Estimates, from a fitted model

For each compound: ML-estimated band gap [eV]; ML-estimated coefficient of linear thermal expansion [10⁻⁶ K⁻¹]; ML-estimated thermal conductivity [W m⁻¹ K⁻¹]; ML-estimated dielectric constant
B₂F₇Rb: 10.97 33.4 1.72 3.91
BiOBr0.4I0.6: 1.83 21.1 0.89 38.9
MnNd₂O₂Se₂: 1.70 10.4 2.38 17.1
rubidium gadolinium mercury sulfide (RbGdHgS₃): 3.09 16.6 0.90 13.3
neodymium europium oxide (Nd₁.₉₆Eu₀.₀₄O₃): 4.93 10.6 2.75 20.3
Ca₂.₆Ba₀.₄Fe₂O₅Cl₂: 2.09 13.4 4.51 14.4
Ho2Sn2Se5: 0.93 13.4 0.86 33.4
Cs₄F₁₂Ga₂LiRb: 8.63 30.9 0.92 6.9
gadolinium scandium selenide (GdScSe₃): 1.24 12.8 1.20 22.0
BLi₂RbS₃: 3.90 27.1 1.27 6.9
HoBr₀.₁Cl₀.₉O (P4/nmm, tetragonal): 5.87 16.3 2.70 12.8
CsTl0.81Rb0.09Cl3: 2.55 32.3 0.490 9.7
I-42m AlCd2AgTe4: 1.61 6.3 1.10 9.9
Ge0.05Pb0.95Se0.9S0.1: 0.27 19.7 1.11 253
praseodymium magnesium arsenide (PrMg₃As₃): 0.89 11.8 3.06 19.5
Ag₃SBr₀.₁₉I₀.₈₁: 1.04 21.5 0.219 15.2
aluminum gallium phosphide (Al₀.₂₉Ga₀.₇₁P): 2.35 4.8 29.9 10.7
Ba0.99Eu0.01Ir4Br2Ge4: 0.96 11.3 2.81 19.1
Na0.95Li0.05H: 5.30 54.5 4.67 8.7
Cu₃NbS₃Se: 2.39 11.4 2.98 6.4
GaLa₃N₂O₃ (Pnma, orthorhombic): 2.40 10.9 2.36 30.1
Pnma LuAsO3: 3.97 11.7 2.76 11.9
calcium dysprosium titanium oxide (Ca₆Dy₂Ti₄O₁₇) (P6₃/mmc, hexagonal): 3.85 10.4 1.93 41.7
Fe-Ga-Al compound FeGa₂.₇Al₀.₃: 0.39 13.7 6.0 35.1
zinc bismuth sulfide (ZnBi₂S₄): 1.37 13.1 0.90 39.2
Sr4InSbMoO9: 1.74 12.0 1.30 18.7
Cs₂SnI₅.₁₃Br₀.₈₇: 1.32 40.3 0.365 8.8
K₂In₃CuSe₅.₄S₀.₆: 1.63 18.8 0.75 10.5
CsPbBr₂.₁₄Cl₀.₈₆: 2.45 29.7 0.308 25.3
ZnFeTi2O6: 1.80 8.9 2.73 23.7
Pnma AsSeCl: 2.18 27.2 1.40 19.0
BCuHgS₃: 1.95 9.8 0.95 13.3